# Predictions of a model fitted to DFT for real and hypothetical materials

## cadmium selenide (110) (F-43m) covered by magnesium boron nitride (10-10) (P63/mmc)
ML-r²SCAN+rVV10 results
remark: this method failed a lab check
ideal work of separation: 0.8 J m⁻²

## Nb5Te4(110) (I4/m) covered by zirconium monogermanide (001) (Pnma)
ML-r²SCAN+rVV10 results
remark: this method failed a lab check
ideal work of separation: 1.3 J m⁻²

## zinc pyrovanadate (021) (C2/m) covered by aluminum(111) (Fm-3m)
ML-r²SCAN+rVV10 results
remark: this method failed a lab check
ideal work of separation: 1.5 J m⁻²

## nickel fluoride (100) (P42/mnm) covered by nickel(II) sulfide (02-21) (R3m)
ML-r²SCAN+rVV10 results
remark: this method failed a lab check
ideal work of separation: 0.6 J m⁻²

## gallium arsenide (111)B (F-43m) covered by lutetium oxide (110) (Ia-3), coincidence cell 2
ML-r²SCAN+rVV10 results
remark: this method failed a lab check
ideal work of separation: 1.4 J m⁻²

## sodium pentasulfide (110) (Pnma) covered by Si3Ge(112) (P-4m2) [diamond structure (110)]
ML-r²SCAN+rVV10 results
remark: this method failed a lab check
ideal work of separation: 1.1 J m⁻²

## scandium(III) sulfide (001) (Fddd) covered by potassium hydride (100) (Fm-3m)
ML-r²SCAN+rVV10 results
remark: this method failed a lab check
ideal work of separation: 0.8 J m⁻²

## Fm-3m Au(100) on Pnna GeAsSe(001)
ML-r²SCAN+rVV10 results
remark: this method failed a lab check
ideal work of separation: 0.7 J m⁻²

## P42/mnm TaO2(100) on I-42d CdSiAs2(110)
ML-r²SCAN+rVV10 results
remark: this method failed a lab check
ideal work of separation: 0.8 J m⁻²

## aluminum diboride (10-12) (P6/mmm) covered by BaMg2Sb2(0001) (P-3m1)
ML-r²SCAN+rVV10 results
remark: this method failed a lab check
ideal work of separation: 1.3 J m⁻²

## niobium(100) (Im-3m) covered by magnesium(10-10) (P63/mmc)
ML-r²SCAN+rVV10 results
remark: this method failed a lab check
ideal work of separation: 2.4 J m⁻²

## actinium oxide (0001) (P-3m1) covered by Nb3S4(10-10) (P63/m)
ML-r²SCAN+rVV10 results
remark: this method failed a lab check
ideal work of separation: 1.4 J m⁻²

## Cmce Ga(111) on R-3 CaPdF6(01-12)
ML-r²SCAN+rVV10 results
remark: this method failed a lab check
ideal work of separation: 2.9 J m⁻²

## titanium monosilicide (001) (Pnma) covered by iron(100) (Im-3m)
ML-r²SCAN+rVV10 results
remark: this method failed a lab check
ideal work of separation: 3.5 J m⁻²

## copper aluminum oxide (10-10) (P63/mmc) covered by titanium nitride (100) (Fm-3m)
ML-r²SCAN+rVV10 results
remark: this method failed a lab check
ideal work of separation: 0.9 J m⁻²

## ScRh3(100) (Pm-3m) covered by tantalum monoboride (010) (Cmcm), coincidence cell 2
ML-r²SCAN+rVV10 results
remark: this method failed a lab check
ideal work of separation: 6.1 J m⁻²

## cesium bromide (110) (Pm-3m) covered by copper(111) (Fm-3m)
ML-r²SCAN+rVV10 results
remark: this method failed a lab check
ideal work of separation: 0.5 J m⁻²

## cadmium selenide (10-10) (P63mc) covered by iron diphosphide (101) (Pnnm)
ML-r²SCAN+rVV10 results
remark: this method failed a lab check
ideal work of separation: 1.0 J m⁻²

## AlInAs2(100) (P-4m2) [zincblende (110)] covered by Rb2HgO2(001) (I4/mmm)
ML-r²SCAN+rVV10 results
remark: this method failed a lab check
ideal work of separation: 0.2 J m⁻²

## cadmium selenide (11-20) (P63mc) covered by tin(100) (I41/amd)
ML-r²SCAN+rVV10 results
remark: this method failed a lab check
ideal work of separation: 0.5 J m⁻²

## Im-3m V(111) on Ibam Na3AgO2(112)
ML-r²SCAN+rVV10 results
remark: this method failed a lab check
ideal work of separation: 3.0 J m⁻²

## Na3OCl(100) (Pm-3m) covered by gold(111) (Fm-3m)
ML-r²SCAN+rVV10 results
remark: this method failed a lab check
ideal work of separation: 1.0 J m⁻²

## Pa-3 PdAs2(100) on P213 PdGa(111), fit 2
ML-r²SCAN+rVV10 results
remark: this method failed a lab check
ideal work of separation: 2.1 J m⁻²

## cobalt disilicide (111) (Fm-3m) covered by sodium(110) (Im-3m)
ML-r²SCAN+rVV10 results
remark: this method failed a lab check
ideal work of separation: 1.5 J m⁻²